Surrogate-model predictions (not first-principles results).

amorphous (HfO₂)₀.₆₇(ZrO₂)₀.₂₃(TiO₂)₀.₁ was studied in ML-r2SCAN+rVV10 (remark: a learned potential made the glass), where its ΔE_form equals -3.68 eV per atom.
A (101̄)-oriented surface of LaTe₂ [C2/m, monoclinic] was studied in ML-r2SCAN+rVV10, where its E_surf equals 0.43 J/m^2.
Within ML-r2SCAN+rVV10, P13F9ClOS [P21] is found to have an effective hole mass of 4.1 m_0.
monolayer ZrSe2 on Cu(110) was studied in ML-r2SCAN+rVV10, where its energy per unit area to separate the interface into unrelaxed slabs equals 1.13 J/m^2.